- Ag2F2SrTe2Zn in P4mm, #99, Pr_Sr, growth conditions giving the lowest defect formation energy: ML-r²SCAN with HSE06 band edges (remark: further charges may be stable) defect formation energy at mid-gap 0.84 eV
- B2Te2O9 in C2/m: ML-r²SCAN and r²SCAN+rVV10 total (electronic + ionic) dielectric constant 8.1
- P2SeY3 in Immm, #71: ML-r2SCAN meta-GGA electrical resistivity at 300 K 16.1 uOhm cm
- amorphous Ge–Sb–Se (13 at.% Ge, 12 at.% Sb and 75 at.% Se): ML-r²SCAN with HSE06's shift (remark: a learned potential made the glass; this method failed a lab check) predicted Tauc band gap 1.53 eV
- Cs24In2O21Sc4 in P21/c, #14: ML-r²SCAN+rVV10 electron effective mass m* 0.50 m₀
- La2O12Sr2W2Zn in R-3, #148: ML-HSE06 hybrid DFT optical permittivity ε_opt 4.26
- NiSn64 in R-3m, #166, Cu_Ni: an ML model of the study of a defect (r²SCAN, against HSE06's band edges) (remark: further charges may be stable) defect formation enthalpy at mid-gap EF under the growth conditions most favourable to the defect 0.31 eV
- O12Y4Zr3 in P1, #1: ML-HSE06 hybrid DFT optical permittivity ε_opt 4.00
- KSb in P212121, #19, (100) surface plane: an ML model of the study of adsorption in HSE06+D4 (starting from r²SCAN+rVV10's structures) HSE06-D4 adsorption energy of CO -0.25 eV
- interface between Pd(111) and SrO(001) (rock salt structure): ML-r²SCAN+rVV10 with HSE06 band edges φBn 2.85 eV
- 2H-NaS2Ta, (10-14) surface plane: ML-r²SCAN+rVV10 ionisation energy 3.56 eV
- MgP4Si2Zn in R3, #146, (21-31) surface plane: ML-r2SCAN meta-GGA ionisation energy 5.34 eV